Surrogate-model predictions

ML-predicted r²SCAN+rVV10 gives a film of LiO(10-10) on BiCuS2(001) a work of separation of 0.37 J m⁻². ML-predicted r²SCAN+rVV10 predicts that P63/mmc Lu(10-10) on R-3 MgTiO3(01-12) (remark: this method failed a lab check: work of separation) has a work of separation of 2.3 J m⁻². ML-predicted r²SCAN+rVV10 gives Pm-3m Ti3InN(110) on Pm-3m ScAl3(110) a work of separation of 4.44 J m⁻². ML-predicted r²SCAN+rVV10 gives a film of YRh2(111) on NdGaO3(110) (remark: this method failed a lab check: work of separation) a work of separation of 2.56 J m⁻². ML-predicted r²SCAN+rVV10 predicts that a film of Ni(110) on NbAu2(10-11) has a work of separation of 3.77 J m⁻². ML-predicted r²SCAN+rVV10 gives a film of Na(110) on CaMoO4(001) (remark: this method failed a lab check: a work of adhesion's change between two substrates) a work of separation of 0.6 J m⁻². ML-predicted r²SCAN+rVV10 predicts that a film of Ti2InN(0001) on SnO(001) (remark: this method failed a lab check: work of separation) has a work of separation of 1.82 J m⁻². ML-predicted r²SCAN+rVV10 gives Fm-3m Cu(111) on R-3m NaHF2(01-12) (remark: this method failed a lab check: work of separation) a work of separation of 0.3 J m⁻².